# Approximate values from a learned model (not calculations)

We ran ML-r²SCAN+rVV10 on RbAu2Cl3 (space group Pnma) and found that its shear modulus is 5 GPa. When YZrF7 (space group P21) (at 300 kelvin) is calculated with ML-r2SCAN meta-GGA, the monoisotopic lattice thermal conductivity is 1.1 W/(m K). We ran ML-r²SCAN+rVV10 on C16H14O4S (space group P-1) and found that its mh* is 10 m_e. When a-Hf0.9Sc0.1O1.67N0.19 deposited on 4H-SiC is calculated with ML-r²SCAN with hybrid band edges (remark: a learned potential made the glass; this method failed a lab check), the ΔEc (Hf0.9Sc0.1O1.67N0.19 relative to 4H-SiC) is 0.6 eV.